Machine-learning estimates, not calculations

* P-3m1 PtTe2(0001)/R-3c AlF3(01-12) interface: ML-predicted r2SCAN+rVV10 (remark: this method failed a lab check: work of separation) work of separation 0.2 J/m²
* P-3m1 MgCl2(0001) on P3121 GaPO4(0001): ML-predicted r2SCAN+rVV10 work of separation 0.2 J/m²
* Pm-3m ThRh3(100) on Fm-3m Pd(100): ML-predicted r2SCAN+rVV10 work of separation 4 J/m²
* Fm-3m SrCl2(110) on I-42m Cu2HgSiTe4(110): ML-predicted r2SCAN+rVV10 work of separation 0.4 J/m²
* Fm-3m ZrC(100) on I4/mmm PbF4(001): ML-predicted r2SCAN+rVV10 (remark: this method failed a lab check: work of separation) work of separation 3.1 J/m²
* Fd-3m ZnGa2O4(111)/P-3m1 La2O2S(0001) interface: ML-predicted r2SCAN+rVV10 work of separation 1.6 J/m²
* Pm-3m TmTl(110)/Fm-3m Au(111) interface: ML-predicted r2SCAN+rVV10 work of separation 2.6 J/m²
* P63/mmc V2GaC(0001)/I-42d SiO2(101) interface: ML-predicted r2SCAN+rVV10 (remark: this method failed a lab check: work of separation) work of separation 3.1 J/m²
* Fm-3m Au(111)/P21/m PbTi3O7(001) interface: ML-predicted r2SCAN+rVV10 (remark: this method failed a lab check: work of separation) work of separation 0.7 J/m²
* Pm-3n Mo3Si(110)/Fd-3m NdMg2(110) interface: ML-predicted r2SCAN+rVV10 work of separation 3.3 J/m²
* La(111) on a HfSi(210) (FeB structure) substrate: ML-predicted r2SCAN+rVV10 (remark: this method has passed no lab check, and failed one on pairs that react) work of separation 2.4 J/m²
* Fd-3m Lu2Ti2O7(110)/F-43m LiZnP(110) interface: ML-predicted r2SCAN+rVV10 work of separation 0.7 J/m²
* P-3m1 TiTe2(0001) on Pm-3m LaSn3(100): ML-predicted r2SCAN+rVV10 work of separation 1.1 J/m²
* P63/mcm Ti5Si3(0001)/Cmc21 Rb2S3(110) interface: ML-predicted r2SCAN+rVV10 (remark: this method failed a lab check: work of separation) work of separation 2.8 J/m²
* Pa-3 PdAs2(100) on I4/mmm In(001): ML-predicted r2SCAN+rVV10 work of separation 1.4 J/m²
* I-42d CdGeAs2(100)/Fdd2 Sr3As4(110) interface: ML-predicted r2SCAN+rVV10 work of separation 1 J/m²
* P63/mmc CuS(0001)/P3121 GaPO4(0001) interface: ML-predicted r2SCAN+rVV10 (remark: this method failed a lab check: work of separation) work of separation 1.2 J/m²
* P-6m2 WN(10-10)/Fm-3m CaS(100) interface: ML-predicted r2SCAN+rVV10 (remark: this method failed a lab check: work of separation) work of separation 0.5 J/m²
* Ca(001) on a TiB(101) (FeB structure) substrate: ML-predicted r2SCAN+rVV10 (remark: this method has passed no lab check, and failed one on pairs that react) work of separation 2.2 J/m²
* I41md NbAs(001)/P63/mmc Zn(0001) interface: ML-predicted r2SCAN+rVV10 work of separation 3.1 J/m²
* Im-3m Fe(100)/I-4 ZnIn2Te4(100) interface: ML-predicted r2SCAN+rVV10 (remark: this method failed a lab check: work of separation) work of separation 1.3 J/m²
* TiAl(101) on a N-terminated MoN(11−20) (δ-MoN structure) substrate: ML-predicted r2SCAN+rVV10 (remark: this method has passed no lab check, and failed one on pairs that react) work of separation 3.5 J/m²
* I41md NbP(001)/Pm-3m Ni3Si(110) interface: ML-predicted r2SCAN+rVV10 work of separation 5.3 J/m²
* Pm-3m YMg(110)/Fm-3m LiF(100) interface: ML-predicted r2SCAN+rVV10 (remark: this method failed a lab check: work of separation) work of separation 0.4 J/m²
* Pnma PtGe(011)/R3m InSe(0001) interface: ML-predicted r2SCAN+rVV10 (remark: this method failed a lab check: work of separation) work of separation 0.3 J/m²
* C2/m Pt3Si(10-1)/P63/mcm Hf5Ge3(10-10) interface: ML-predicted r2SCAN+rVV10 work of separation 4.9 J/m²
* 4H SiC(11-20)/C2/c Nb2O5(100) interface: ML-predicted r2SCAN+rVV10 work of separation 2.4 J/m²
* V(110) on Mo2C(111) (ζ-Fe2N structure): ML-predicted r2SCAN+rVV10 (remark: this method has passed no lab check, and failed one on pairs that react) work of separation 4.7 J/m²
* Cmcm Hf3AlN(010) on P63/mmc Pm(0001): ML-predicted r2SCAN+rVV10 work of separation 2.8 J/m²
* P4/mmm TaRu(111)/Fm-3m ZrN(100) interface: ML-predicted r2SCAN+rVV10 work of separation 3 J/m²
* P6422 TaSi2(10-10) on Pm-3m LaZn(111): ML-predicted r2SCAN+rVV10 work of separation 2.9 J/m²
* R-3m CsICl2(11-20) on P4/nmm LaOCl(001): ML-predicted r2SCAN+rVV10 work of separation 0.2 J/m²